## amorphous AsSbTe (atomic ratio As:Sb:Te = 40:18:42)
an ML model of a learned potential results
volumetric mass density: 5.58 g/cm^3

## amorphous As20Ge5Se75
an ML model of a learned potential results
volumetric mass density: 4.14 g/cm^3

## amorphous GaGeSiSe (atomic ratio Ga:Ge:Si:Se = 12:10:27:51)
an ML model of a learned potential results
volumetric mass density: 3.87 g/cm^3

## amorphous GaGeSbTeSe (atomic ratio Ga:Ge:Sb:Te:Se = 16:16:32:10:26)
an ML model of a learned potential results
volumetric mass density: 5.35 g/cm^3

## amorphous Si59Mg24Ba17 oxynitride with 10% N
an ML model of a learned potential results
volumetric mass density: 3.15 g/cm^3

## amorphous Si32.4La2.2Al1.4O51.9N12.2
an ML model of a learned potential results
volumetric mass density: 2.70 g/cm^3

## amorphous Ge46Si10Se44
an ML model of a learned potential results
volumetric mass density: 4.36 g/cm^3

## amorphous GaTeS (atomic ratio Ga:Te:S = 10:13:77)
an ML model of a learned potential results
volumetric mass density: 2.93 g/cm^3

## amorphous La23.6Y8.1Si6.9O61.4
an ML model of a learned potential results
volumetric mass density: 5.41 g/cm^3

## amorphous Mg27.5Sr22.5O50
an ML model of a learned potential results
volumetric mass density: 3.73 g/cm^3

## amorphous Ge21Sb12Se67
an ML model of a learned potential results
volumetric mass density: 4.31 g/cm^3

## amorphous Si64Sc18Y18 oxynitride with 37% N
an ML model of a learned potential results
volumetric mass density: 3.39 g/cm^3

## amorphous GeAsTeSe (atomic ratio Ge:As:Te:Se = 11:38:11:40)
an ML model of a learned potential results
volumetric mass density: 4.42 g/cm^3

## amorphous Si44La41Sc15 oxide
an ML model of a learned potential results
volumetric mass density: 4.42 g/cm^3

## amorphous GeSiSbTeSe (atomic ratio Ge:Si:Sb:Te:Se = 53:8:5:10:24)
an ML model of a learned potential results
volumetric mass density: 4.72 g/cm^3

## amorphous GaGeTe (atomic ratio Ga:Ge:Te = 4:16:80)
an ML model of a learned potential results
volumetric mass density: 5.41 g/cm^3

## amorphous Si21.4Sc19O36.4N23.3
an ML model of a learned potential results
volumetric mass density: 3.25 g/cm^3

## amorphous Si15.8La15Y8.7O47.9N12.7
an ML model of a learned potential results
volumetric mass density: 4.87 g/cm^3

## amorphous Ti57Sb43 oxynitride with 38% N
an ML model of a learned potential results
volumetric mass density: 4.95 g/cm^3

## amorphous Si34Ta2.6O41.2N22.2
an ML model of a learned potential results
volumetric mass density: 3.03 g/cm^3

## amorphous GaSbTe (atomic ratio Ga:Sb:Te = 38:30:32)
an ML model of a learned potential results
volumetric mass density: 5.43 g/cm^3

## amorphous GaSeS (atomic ratio Ga:Se:S = 29:15:56)
an ML model of a learned potential results
volumetric mass density: 3.23 g/cm^3

## amorphous GaSiAsSe (atomic ratio Ga:Si:As:Se = 9:47:34:10)
an ML model of a learned potential results
volumetric mass density: 3.99 g/cm^3

## amorphous Si58Ta29La13 oxide
an ML model of a learned potential results
volumetric mass density: 4.24 g/cm^3